Estimated by a model fitted to DFT

Lu(0001) (P63/mmc)/Cu2CdSnTe4(101) (I-42m) by ML-predicted r2SCAN+rVV10 (remark: this method failed a lab check: work of separation) → work of separation 2.6 J/m²
MnIr(110) (P4/mmm)/TiAl3(101) (I4/mmm) by ML-predicted r2SCAN+rVV10 → work of separation 4.2 J/m²
F-43m NiMnSb(100) on R-3m KNdTe2(10-14) by ML-predicted r2SCAN+rVV10 (remark: this method failed a lab check: work of separation) → work of separation 1.2 J/m²
NbRu(101) (P4/mmm)/OsSi(100) (P213) by ML-predicted r2SCAN+rVV10 (remark: this method failed a lab check: work of separation) → work of separation 5.1 J/m²
Mo5Si3(110) (I4/mcm)/CuS(0001) (P63/mmc) by ML-predicted r2SCAN+rVV10 → work of separation 3.1 J/m²
V3Si(110) (Pm-3n)/TaMoN(001) (P4/nmm) by ML-predicted r2SCAN+rVV10 → work of separation 3.3 J/m²
Pbcn Mo2C(010) on R-3m B6O(0001) by ML-predicted r2SCAN+rVV10 (remark: this method failed a lab check: work of separation) → work of separation 4.6 J/m²
Ta(110) (Im-3m)/V3B2(100) (P4/mbm) by ML-predicted r2SCAN+rVV10 → work of separation 5.7 J/m²
HoHg(110) (Pm-3m)/VTc(110) (Pm-3m) by ML-predicted r2SCAN+rVV10 → work of separation 3.1 J/m²
Sc5Ge3(0001) (P63/mcm)/LiPd(0001) (P-6m2) by ML-predicted r2SCAN+rVV10 → work of separation 3.2 J/m²
Sn(100)/MgWO4(010) interface by ML-predicted r2SCAN+rVV10 (remark: this method failed a lab check: a work of adhesion's change between two substrates) → work of separation 0.4 J/m²
HfGe2(010) (Cmcm)/GaP(110) (F-43m) by ML-predicted r2SCAN+rVV10 (remark: this method failed a lab check: work of separation) → work of separation 1.9 J/m²
FeRh(110) (Pm-3m)/RbDyO2(10-14) (R-3m) by ML-predicted r2SCAN+rVV10 (remark: this method failed a lab check: work of separation) → work of separation 1.3 J/m²
ErMg(110) (Pm-3m)/NiSi(001) (Pnma) by ML-predicted r2SCAN+rVV10 → work of separation 3.2 J/m²
HoS(100) (Fm-3m)/CaZnF4(001) (I41/a) by ML-predicted r2SCAN+rVV10 (remark: this method failed a lab check: work of separation) → work of separation 1.5 J/m²
R-3c Ga2O3(01-12) on R-3c InBO3(10-11) by ML-predicted r2SCAN+rVV10 → work of separation 1.3 J/m²